Compound, Symmetry, Case, Method, Remark, Result
tetragonal HfSiS(001)/hexagonal MgTe(11-20), -, -, ML-r²SCAN+rVV10 with HSE06 band edges, this method failed a lab check, p-type Schottky barrier height 1.05 eV
Lu5Hf3N8, R-3m, -, ML-DFT (r2SCAN), -, first moment of the normalized phonon density of states 309 cm^-1
SrLaMnSnO6, "P1, No. 1", -, ML-r²SCAN+U and HSE06, -, piezoelectric coefficient d33 maximized over crystal orientation 2.1 pC/N
Li2MgCrF7, "Imma, No. 74", -, ML-r²SCAN+U, -, constant-volume specific heat capacity at 298 K 0.98 J/g·K
Ca2SnO4 (dicalcium stannate), "I4/mmm, No. 139", (101) surface plane, ML-DFT (r2SCAN), -, direction-averaged surface stress (tensile positive) 0.73 N/m
ZnGa2SnAs4, "I-42m, No. 121", "(110) surface plane, from the bulk band edges", ML-r²SCAN+rVV10, -, electron affinity χ 4.45 eV
HoInO3, Pnma, -, ML-r²SCAN shifted to the HSE06 gap, -, 589 nm birefringence 0.042
cubic Cs2PbCl6(110) grown on tetragonal PbTiO3(100), -, -, ML-r²SCAN+rVV10, -, interface dipole barrier 0.25 eV